Estimated by a model fitted to DFT

sapphire (Al2O3), N_i-Be_Al pair | estimated hybrid DFT (HSE06) | complex binding energy (Be_Al⁻¹ + N_i⁻¹ → (Be_Al-N_i)⁻², positive = bound) -0.2 eV